amorphous Ga32Ge10Se58 by an ML model of a learned potential → density 4.53 g/cm3
amorphous (SiO₂)₀.₈₁(Ta₂O₅)₀.₁₃₇(Y₂O₃)₀.₀₅₄ by an ML model of a learned potential → density 3.58 g/cm3
amorphous As₂₃Sb₂₂Se₅₅ (at.%) by an ML model of a learned potential → density 4.76 g/cm3
amorphous Ge₆As₂₇Sb₁₆Te₂₂Se₂₉ (at.%) by an ML model of a learned potential → density 4.99 g/cm3
amorphous Ge₃₀As₁₁Se₅₉ (at.%) by an ML model of a learned potential → density 4.21 g/cm3
amorphous As₁₅Se₆S₇₉ (at.%) by an ML model of a learned potential → density 2.46 g/cm3
amorphous Al45La34As21 oxynitride with 29% N by an ML model of a learned potential → density 4.65 g/cm3
amorphous Ga₂O₃ by an ML model of a learned potential → density 4.27 g/cm3
amorphous Ge₁₃Si₄₄Se₁₆S₂₇ (at.%) by an ML model of a learned potential → density 2.92 g/cm3
amorphous (SiO₂)₀.₈₈(MgO)₀.₁₂ by an ML model of a learned potential → density 2.24 g/cm3
amorphous As oxynitride with 30% N by an ML model of a learned potential → density 3.96 g/cm3
amorphous Sb77Sr23 oxynitride with 34% N by an ML model of a learned potential → density 4.90 g/cm3
amorphous Si84Pa16 oxide by an ML model of a learned potential → density 2.66 g/cm3
amorphous (La₂O₃)₀.₇₀₉(SrO)₀.₂₉₁ by an ML model of a learned potential → density 5.47 g/cm3
amorphous Ge₁₂As₃₃Te₂₀Se₃₅ (at.%) by an ML model of a learned potential → density 4.55 g/cm3
amorphous (SiO₂)₀.₄₉(SrO)₀.₄₄(MgO)₀.₀₇ by an ML model of a learned potential → density 3.47 g/cm3
amorphous As58La36Ti6 oxynitride with 10% N by an ML model of a learned potential → density 4.90 g/cm3
amorphous (Al₂O₃)₀.₅₈(La₂O₃)₀.₃₇(Ta₂O₅)₀.₀₅ by an ML model of a learned potential → density 4.73 g/cm3
amorphous Ti70As30 oxide by an ML model of a learned potential → density 4.03 g/cm3
amorphous Ga₂₃Ge₁₉S₅₈ (at.%) by an ML model of a learned potential → density 3.31 g/cm3
amorphous (La₂O₃)₀.₄₀₈(SiO₂)₀.₄₆₅(TiO₂)₀.₁₂₇ by an ML model of a learned potential → density 5.01 g/cm3
amorphous (Sc₂O₃)₀.₅₄₈(Al₂O₃)₀.₁₉₁(SiO₂)₀.₂₆₁ by an ML model of a learned potential → density 3.44 g/cm3
amorphous (SiO₂)₀.₈₂₄(Y₂O₃)₀.₁₇₆ by an ML model of a learned potential → density 3.10 g/cm3
amorphous Mg₁₆S₈₄ (at.%) by an ML model of a learned potential → density 2.09 g/cm3